Calculated results with some random noise added

With approximate HSE06, we obtain for Nb_{Zr}-F_{O} in monoclinic O₂Zr (P2₁/c, #14) a binding energy (positive if they attract) (Fermi level at the conduction band's bottom) of 0.12 eV.